# Approximate values from a learned model for known or invented materials

formula, method, remark, formation energy [eV/atom]
amorphous As25Sb25Se42Si8, ML-r²SCAN+rVV10, a learned potential made the glass, -0.1
amorphous Ge33Se61Si6, ML-r²SCAN+rVV10, a learned potential made the glass, -0.2
amorphous Pb0.56Lu0.44O1.22, ML-r²SCAN+rVV10, a learned potential made the glass, -2.3
amorphous S78Zr22, ML-r²SCAN+rVV10, a learned potential made the glass, -0.9
amorphous Ti0.48Hf0.29Al0.23O1.885, ML-r²SCAN+rVV10, a learned potential made the glass, -3.4
amorphous Si76Ba16Mg8 oxynitride with 59% N, ML-r²SCAN+rVV10, a learned potential made the glass, -1.9
amorphous Ta0.47Sn0.32Ge0.21O2.235, ML-r²SCAN+rVV10, a learned potential made the glass, -2.4
amorphous Y92In8 oxide, ML-r²SCAN+rVV10, a learned potential made the glass, -3.6
amorphous Zn0.6Ti0.34Sn0.06O1.4, ML-r²SCAN+rVV10, a learned potential made the glass, -2.3
amorphous Ga9Ge21Te70, ML-r²SCAN+rVV10, a learned potential made the glass, 0.0
amorphous Si0.6P0.27Ti0.13O2.135, ML-r²SCAN+rVV10, a learned potential made the glass, -2.8
amorphous Si0.69Ca0.31OxNy (N/(N+O) = 0.18), ML-r²SCAN+rVV10, a learned potential made the glass, -2.7
a-Si0.45Na0.25Ge0.23Al0.07Ox, ML-r²SCAN+rVV10, a learned potential made the glass, -2.6
amorphous Ti0.57Nb0.37La0.06O2.155, ML-r²SCAN+rVV10, a learned potential made the glass, -3.2
amorphous Ta0.66Hf0.21Si0.13O2.33, ML-r²SCAN+rVV10, a learned potential made the glass, -3.1
amorphous Ag15Ga18Se67, ML-r²SCAN+rVV10, a learned potential made the glass, -0.2
amorphous Y0.47Sc0.25Hf0.2Zr0.08OxNy (N/(N+O) = 0.2), ML-r²SCAN+rVV10, a learned potential made the glass, -3.4
amorphous Fe59Si23W18, ML-DFT (r2SCAN), a learned potential made the glass, 0.0
amorphous Si0.7B0.23Ca0.07OxNy (N/(N+O) = 0.11), ML-r²SCAN+rVV10, a learned potential made the glass, -2.7
amorphous Ti0.36Mg0.3Zr0.18Si0.16O1.7, ML-r²SCAN+rVV10, a learned potential made the glass, -3.2
amorphous Al0.42Hf0.38Y0.2O1.69, ML-r²SCAN+rVV10, a learned potential made the glass, -3.6
amorphous N53Si47 oxide, ML-r²SCAN+rVV10, a learned potential made the glass, -2.0
amorphous B38Fe54Ta8, ML-DFT (r2SCAN), a learned potential made the glass, -0.1
amorphous Si0.71Ca0.17Y0.12OxNy (N/(N+O) = 0.36), ML-r²SCAN+rVV10, a learned potential made the glass, -2.4
amorphous Te57Ta43 oxide, ML-r²SCAN+rVV10, a learned potential made the glass, -2.0
amorphous Hf18Sb16Te66, ML-r²SCAN+rVV10, a learned potential made the glass, -0.3
amorphous Ge25Se20Si55, ML-r²SCAN+rVV10, a learned potential made the glass, 0.0
amorphous Sr0.49Ca0.36Hf0.15O1.15, ML-r²SCAN+rVV10, a learned potential made the glass, -3.1
amorphous Fe54Si19Zn27, ML-DFT (r2SCAN), a learned potential made the glass, 0.0
amorphous Ge11Sb30Zr59, ML-r²SCAN+rVV10, a learned potential made the glass, -0.6
amorphous Zr62B24C7V7, ML-DFT (r2SCAN), a learned potential made the glass, -0.2
amorphous Ge0.63Bi0.2Hf0.17O1.9, ML-r²SCAN+rVV10, a learned potential made the glass, -2.0